Estimates, from a fitted model

Columns: ML-estimated highest phonon frequency [cm-1]; ML-estimated Debye temperature [K]; ML-estimated enthalpy of formation from the elements [eV per atom]
Sr₃Nb₂ZnO₉ is 823 401 -3.0
cobaltic sulfide is 403 454 -0.53
CsMg₂B₃S₇ is 987 258 -1.0
Ge₃(ErO₃)₄ is 861 397 -3.1
RbTa(SiO3)3 is 1165 456 -3.0
RbLi₃PbO₄ is 628 344 -1.7
RhGaO3 is 682 513 -1.6
Dy₂MnCoO₆ [P2₁/c] is 636 427 -2.9
MgS₀.₅Se₀.₅O₄ is 1216 508 -2.0
Sr₃Al₂Sb₄ is 301 223 -0.8
SrCaO₃ is 731 429 -2.6
Mo₂C₀.₈₇N₀.₁₃ is 728 538 -0.13
Lu₂Cd₂Fe₂As₂O₁₃ is 854 387 -2.2
KSr₆Mn₃Re₄O₂₂ is 785 379 -2.5
V₂PdO₆ is 904 379 -1.9
Fe₂.₀₂Ti₀.₉₈O₄ is 694 470 -2.2
MnEu2NiO6 is 633 414 -2.6
CoWF6 is 641 263 -2.5
LuSBr is 304 182 -2.2
Y₀.₉Dy₀.₁VO₄ is 891 464 -3.2
KIn(NH₂)₄ is 3325 344 -0.27
K₃CeF₆ [Fm3̄m] is 413 284 -3.5
Eu₃FeBr₃O₁₂ is 783 279 -1.7
NaCuN₂ is 1399 340 0.12
Mg(ClO₃)₂ [P2₁2₁2₁] is 1116 315 -0.69
Bi₀.₉₉Sb₁.₀₁Te₃ is 152 163 -0.13
GaSiTe is 439 234 -0.36
platinum(II) fluoride [Fm3̄m] is 425 218 -1.2
Br₂Ga₂O₅Sr₃ is 711 323 -2.7
CrCuSn₂S₆ [P2/c] is 381 280 -0.62
Si₀.₉₆Ge₀.₀₄ [Fd3̄m] is 525 603 -0.06